# Predictions of a model fitted to DFT (not simulated directly)

Calculations on amorphous Nb42W22La22Ti14 oxide with ML-r2SCAN+rVV10 (remark: a learned potential made the glass) yield a Young's modulus of 60 GPa.
Calculations on In0.375Ga0.625P0.125Sb0.875/Hg0.4375Cd0.0625Mg0.5S0.4375Te0.5625 on GaAs(001) with ML-HSE06+SOC (remark: this method failed a lab check) yield a conduction band lineup (second layer measured from the first layer) of -0.24 eV.
Calculations on C4H2N3O4Rb (P2_1/c, No. 14) with ML-r2SCAN+rVV10 yield an effective mass of a hole (m*h) of 15.2 m_e.
Calculations on the interface between Pd (111) and bixbyite-type Sc2O3 (110) with ML-r2SCAN+rVV10 (remark: this method failed a lab check) yield an ideal work of separation of 1.36 J/m^2.
Calculations on cobalt borate phosphate (Cm, No. 8) with ML-HSE06 yield a predicted electronic band gap of 4.27 eV.
Calculations on the (0001) surface of Nd4C2Cl3 (P-3m1) with ML-r2SCAN+rVV10 yield an electron work function of 4.44 eV.
Calculations on Al7CoO12 (R-3, No. 148) with ML-r2SCAN yield an incompressibility of 264 GPa.
With ML-r2SCAN+rVV10, we obtain for amorphous Si0.92Ti0.08O1.455N0.364 (remark: a learned potential made the glass) a formation energy relative to the pure elements of -2.52 eV atom⁻¹.
Calculations on amorphous Sn58Mg21Zn16Hf5 oxide with ML-r2SCAN (remark: a learned potential made the glass) yield a zero-frequency dielectric constant of 14.3.
With ML-r2SCAN, we obtain for InGeBr4 (C2/m, No. 12) an E_f of -0.70 eV atom⁻¹.
Calculations on TcCoSr2O5 (P-4m2, No. 115) with ML-r2SCAN and r2SCAN+rVV10 yield a total (electronic + ionic) dielectric constant of 19.2.
Calculations on I4/mmm VNi3(101) on R-3m RbLuS2(10-14) with ML-r2SCAN+rVV10 with HSE06 band edges (remark: this method failed a lab check) yield an electron barrier height of 0.69 eV.
With ML-r2SCAN, we obtain for the (10-1) surface of Co4B3 (C2/c) an electron work function of 4.89 eV.
Calculations on amorphous Ge24Si6Te70 with ML-HSE06 (remark: a learned potential made the glass) yield a predicted band gap excluding tail states of 1.30 eV.
Calculations on amorphous As53Ge15Te32 with ML-r2SCAN (remark: a learned potential made the glass) yield a zero-frequency dielectric constant of 19.7.
With ML-r2SCAN+rVV10, we obtain for the (10-11) face of Sr2KAtO6 (R-3, No. 148) an E_vac − E_VBM of 4.37 eV.
With ML-r2SCAN, we obtain for FeMg3La3LiSr2 (P6_3/mmc, No. 194) an unscreened plasma frequency of 1.83 eV.
Calculations on Ccce AuSn4(010) on P43212 ZnP2(001) with ML-r2SCAN+rVV10 with HSE06 band edges (remark: this method failed a lab check) yield an electron barrier height of 1.04 eV.
Calculations on the cubic PbSe (100)/tetragonal CdSiAs2 (110) interface with ML-r2SCAN+rVV10 with HSE06 band edges yield a valence band lineup (film measured from the substrate) of 0.12 eV.
With an ML model of the study of a defect (r2SCAN, against HSE06's band edges), we obtain for substitutional chlorine on the oxygen site in lutetium orthovanadate (P2_1/c, No. 14) (remark: further charges may be stable) a mid-gap defect formation energy in the most favourable chemical-potential limit of 0.96 eV.
Calculations on a neutral O vacancy in Rb2Os3O5P7 (C2/c) (O-rich) with ML-r2SCAN yield an E_form of 4.59 eV.
With ML-r2SCAN, we obtain for the interface between crystalline Ta3NbC4 and a-HfO2 (remark: a learned potential made the glass; this method failed a lab check) an effective workfunction Φ_eff of 3.95 eV.
With an ML model of the study of a defect (r2SCAN, against HSE06's band edges), we obtain for substitutional nickel on the osmium site in OsMg2BaH8 (P4_2/mmc, No. 131) (remark: further charges may be stable) a mid-gap defect formation energy in the most favourable chemical-potential limit of 1.30 eV.
With ML-r2SCAN, quasi-harmonic to first order, we obtain for Pt4Ni7Te (Immm, No. 71) a r²SCAN orientation-averaged coefficient of linear thermal expansion at 300 K of 12.4 ppm/°C.